Surrogate-model predictions

Compound, Symmetry, System, Method, Result
zinc-blende ZnSe, F-43m, vacancy of Zn next to interstitial Be, surrogate DFT-HSE06, binding energy (positive if they attract) (Fermi level at mid-gap) 2.68 eV
α-quartz SiO2, "P3_221, No. 154", interstitial O next to the Cu interstitial, ML-estimated DFT-HSE06, binding energy (positive if they attract) (between neutral defects) 4.77 eV
h-BN, "P6_3/mmc, No. 194", O-for-N substitution next to an I-for-N substitution, ML-DFT-HSE06, binding energy (positive if they attract) (between neutral defects) 0.93 eV
α-Al2O3, "R-3c, No. 167", S-for-O substitution next to a Hf-for-Al substitution, ML-estimated DFT-HSE06, binding energy (positive if they attract) (Fermi level at the valence band's top) -1.2 eV
MgO, "Fm-3m, No. 225", Ga-for-Mg substitution next to a C-for-Mg substitution, surrogate DFT-HSE06, binding energy (positive if they attract) (between neutral defects) 1.69 eV
monoclinic HfO2, "P2_1/c, No. 14", C interstitial next to a S-for-O substitution, surrogate DFT-HSE06, binding energy (positive if they attract) (S_O(0) + C_i(-2) → S_O–C_i(-2)) 0.68 eV
4H-SiC, "P6_3mc, No. 186", Zn-for-Si substitution next to a Lu-for-Si substitution, estimated DFT-HSE06, binding energy (positive if they attract) (Fermi level at the valence band's top) 0.45 eV
sinoite (Si2N2O), -, Si vacancy next to a Ga-for-Si substitution, ML-estimated DFT-HSE06, binding energy (positive if they attract) (Fermi level at the conduction band's bottom) -1.88 eV
zinc blende GaAs, "F-43m, No. 216", Hf-for-Ga substitution next to a F-for-As substitution, ML-estimated DFT-HSE06, binding energy (positive if they attract) (F_As(+2) + Hf_Ga(+1) → F_As–Hf_Ga(+3)) -0.2 eV
m-ZrO2, -, W-for-Zr substitution next to a Hf-for-Zr substitution, ML-DFT-HSE06, binding energy (positive if they attract) (Hf_Zr(0) + W_Zr(+1) → Hf_Zr–W_Zr(+1)) 0.03 eV
InGaZnO4, "P2/m, No. 10", "Zn antisite on the In site next to a Re-for-In substitution, modeled as an ordered alloy", ML-DFT-HSE06, binding energy (positive if they attract) (Re_In(+4) + Zn_In(-1) → Re_In–Zn_In(+3)) 1.44 eV
bixbyite In2O3, Ia-3, P on O's site next to Zr on In's site, ML-DFT-HSE06, binding energy (positive if they attract) (between neutral defects) 0.9 eV
ZnTe, "F-43m, No. 216", N interstitial next to a Ga-for-Zn substitution, estimated DFT-HSE06, binding energy (positive if they attract) (Ga_Zn(+1) + N_i(-1) → Ga_Zn–N_i(0)) 0.71 eV
tetragonal SrTiO3, "I4/mcm, No. 140", Fe-for-Ti substitution next to a Be-for-Ti substitution, ML-DFT-HSE06, binding energy (positive if they attract) (Be_Ti(-2) + Fe_Ti(0) → Be_Ti–Fe_Ti(-2)) 0.08 eV
fluorite CaF2, -, Mn interstitial next to the Co interstitial, estimated DFT-HSE06, binding energy (positive if they attract) (Co_i(0) + Mn_i(0) → Co_i–Mn_i(0)) 0.57 eV
zinc blende CdTe, "F-43m, No. 216", Li interstitial next to a Ta-for-Cd substitution, ML-predicted DFT-HSE06, binding energy (positive if they attract) (Ta_Cd(+1) + Li_i(+1) → Ta_Cd–Li_i(+2)) -0.3 eV
2H-MoS2, -, Mo vacancy next to a Mg-for-Mo substitution, surrogate DFT-HSE06, binding energy (positive if they attract) (Fermi level at the conduction band's bottom) -0.34 eV
wurtzite GaN, "P6_3mc, No. 186", interstitial Ga next to a Se-for-N substitution, surrogate DFT-HSE06, binding energy (positive if they attract) (Se_N(+1) + Ga_i(+1) + 2 e⁻ → Se_N–Ga_i(0)) -0.15 eV
3C-GaP, -, Cl interstitial next to a S-for-P substitution, ML-predicted DFT-HSE06, binding energy (positive if they attract) (S_P(+1) + Cl_i(+1) → S_P–Cl_i(+2)) -0.24 eV
diamond cubic Si, "Fd-3m, No. 227", Cl at a substitutional site next to Al at a substitutional site, ML-predicted DFT-HSE06, binding energy (positive if they attract) (Al_Si(-1) + Cl_Si(+3) → Al_Si–Cl_Si(+2)) 2.1 eV
wurtzite AlN, "P6_3mc, No. 186", K interstitial next to a P-for-Al substitution, ML-predicted DFT-HSE06, binding energy (positive if they attract) (P_Al(-2) + K_i(-1) → P_Al–K_i(-3)) 2.27 eV
β-Si3N4, P63/m, Mg on Si's site next to S on N's site, surrogate DFT-HSE06, binding energy (positive if they attract) (Fermi level at the valence band's top) 1.6 eV
zinc-blende AlAs, F-43m, Hf on Al's site next to interstitial Na, estimated DFT-HSE06, binding energy (positive if they attract) (Hf_Al(+1) + Na_i(+1) → Hf_Al–Na_i(+2)) -0.23 eV
hexagonal La2O3, -, O antisite on the La site next to a Ca-for-La substitution, ML-DFT-HSE06, binding energy (positive if they attract) (Fermi level at mid-gap) 0.46 eV
rutile TiO2, -, Ta-for-Ti substitution next to a Cl-for-O substitution, ML-estimated DFT-HSE06, binding energy (positive if they attract) (Cl_O(+1) + Ta_Ti(+1) → Cl_O–Ta_Ti(+2)) -0.19 eV
cubic Sc2O3, Ia-3, interstitial Cl next to interstitial H, ML-DFT-HSE06, binding energy (positive if they attract) (Cl_i(0) + H_i(-1) → Cl_i–H_i(-1)) 0.42 eV
β-Ga2O3, -, Zn-for-Ga substitution next to a C-for-Ga substitution, surrogate DFT-HSE06, binding energy (positive if they attract) (Fermi level at the conduction band's bottom) 0.74 eV
cuprite (Cu2O), -, O vacancy next to a Ca-for-Cu substitution, ML-estimated DFT-HSE06, binding energy (positive if they attract) (between neutral defects) 0.07 eV
rhombohedral LaAlO3, R-3c, Ag on Al's site next to Ca on La's site, ML-DFT-HSE06, binding energy (positive if they attract) (Fermi level at the conduction band's bottom) -0.17 eV
diamond (C), -, Cu interstitial next to Ti at a substitutional site, ML-predicted DFT-HSE06, binding energy (positive if they attract) (Ti_C(0) + Cu_i(+1) → Ti_C–Cu_i(+1)) 0.79 eV